AlV₃Mg₂ [P6₃/mmc] by ML-r²SCAN → root-mean-square Fermi velocity 2.45 ×10⁵ m/s
Al₃InCu₂ [C2/m] by ML-r²SCAN → root-mean-square Fermi velocity 9.2 ×10⁵ m/s
Zn₃V₂₄Al₄Sc₂MgBa₆ [C2/m] by ML-r²SCAN → root-mean-square Fermi velocity 1.63 ×10⁵ m/s
NbSc₈N₆O₄ [Pm3̄m] by ML-r²SCAN → root-mean-square Fermi velocity 6.07 ×10⁵ m/s